Estimates, from a fitted model

# ML-estimated optical dielectric constant; ML-estimated atomic volume Ω [Å³]; ML-estimated fundamental gap [eV]
Li2ZnSiSe4: 5.1 22.5 3.08
rubidium trichloromanganate: 2.86 26.5 5.38
Dy2Zr2O7: 4.23 13.15 4.77
ZnV2F12: 2.60 13.23 3.58
Ge2Bi2Te4Se: 32.5 29.3 0.39
Ce0.8Sm0.2O1.85: 5.3 13.72 3.17
Al0.29Ga0.71N: 4.77 11.16 4.01
NaP2O5: 2.36 12.58 7.03
NaLi4Se4: 5.1 20.3 1.78
Y2Se3: 6.4 27.8 2.22
LuBiO3: 5.1 14.73 2.94
Pb1.83Mg0.25Nb1.75O6.39 (space group #227): 5.6 14.03 3.44
LiNbSiO5: 3.68 11.57 4.42
Pb1.83Mg0.43V1.57O6.39: 4.87 14.56 2.83
KLiV2O6: 3.22 14.36 2.91
Bi(InO2)3 (space group #5): 4.77 13.37 2.77
CaO2: 3.05 12.15 5.22
LaBiTeSe2: 17.4 30.5 0.28
Mn7NbO12: 6.2 10.54 1.50
Nb0.15Ru0.85S1.92: 14.6 15.75 1.02
CsTiF5: 2.26 17.02 5.62
Nd4Si2Te3O7: 5.8 17.81 2.46
Sr2S4P: 4.55 24.7 3.59
Al2SnAg4Se7: 6.6 25.1 1.54